Read every value below as a machine-learned estimate of what the stated method would give, not as a calculation or measurement. Some random noise has been added.

We consider a single Ru interstitial at the plane of contact between ScSi and Si(111) (remark: an idealized interface), for which the surrogate r2SCAN energy of segregation (dopant at the optimal interface site minus dopant in the semiconductor) is -2.4 eV.
System: one Pt atom in an interstitial position sitting between the ScSb film and the Ge(001) surface (remark: an idealized interface); functional: surrogate r2SCAN; dopant segregation energy (best interface site relative to the semiconductor interior, negative if the interface is preferred): -3.2 eV.
According to surrogate HSE06, the binding energy (neutral pair relative to its separate neutral parts, positive if bound) for a single Li atom replacing Ge and Ti on the Ge sublattice in adjacent positions in the germanium lattice equals 1.6 eV.
The surrogate r2SCAN functional places the relaxed adhesion energy (work per area to split the interface, minimized over which surface keeps the impurity) for a film of Ca(001) on ReB2(11-20) (rhenium diboride structure) with 2.7e14 atoms/cm² of Cl at the interface (remark: not checked against measurements) at 2.1 J/m².
Modelling As occupying one Si site at the interface of V3Ge on Si(001) (remark: an idealized interface) with surrogate r2SCAN, one finds that the interface segregation energy is about -0.7 eV.
System: a single Na interstitial at an interface site in the Ni3Ge (Cu3Au type)/Si(001) stack (remark: an idealized interface); functional: surrogate r2SCAN; best-site segregation energy (interface minus semiconductor interior): -2.60 eV.
